Estimated by a model fitted to DFT

[ML-estimated r2SCAN+rVV10] tetragonal Ti5Te4 (100) grown on face-centered cubic gold (111): ideal work of separation (W_sep) = 0.88 J/m2
[ML-estimated r2SCAN+rVV10] NaCl-type protactinium nitride (111) grown on cubic Pd16S7 (110): ideal work of separation (W_sep) = 4.31 J/m2
[ML-estimated r2SCAN+rVV10] hexagonal titanium diboride (0001) grown on tetragonal dihafnium silicide (101): ideal work of separation (W_sep) = 4.72 J/m2
[ML-estimated r2SCAN+rVV10] monoclinic Co2Al9 (001) grown on hexagonal vanadium diboride (10-12): ideal work of separation (W_sep) = 4.32 J/m2
[ML-estimated r2SCAN+rVV10] hexagonal yttrium diboride (10-11) grown on MAX-phase Zr2InN (0001): ideal work of separation (W_sep) = 3.16 J/m2
[ML-estimated r2SCAN+rVV10] cubic YZn (100) grown on tetragonal copper indium diselenide (101) (remark: this method failed a lab check: work of separation): ideal work of separation (W_sep) = 2.69 J/m2
[ML-estimated r2SCAN+rVV10] R-3m ScAlCO(01-12) on Pnma SrCaSn(100): ideal work of separation (W_sep) = 0.85 J/m2
[ML-estimated r2SCAN+rVV10] hexagonal neodymium (0001) grown on MgCu2-type YNi2 (110): ideal work of separation (W_sep) = 2.85 J/m2
[ML-estimated r2SCAN+rVV10] P63/mmc NiSb(10-10) on Fm-3m Ag(110): ideal work of separation (W_sep) = 1.74 J/m2
[ML-estimated r2SCAN+rVV10] cubic YIr2 (110) grown on hexagonal Ta4AlC3 (0001): ideal work of separation (W_sep) = 5.05 J/m2
[ML-estimated r2SCAN+rVV10] Fm-3m NiSi2(111) on Cmc21 MoP2(111): ideal work of separation (W_sep) = 1.95 J/m2
[ML-estimated r2SCAN+rVV10] hexagonal Pt2B (10-10) grown on CsCl-type YAg (111): ideal work of separation (W_sep) = 3.39 J/m2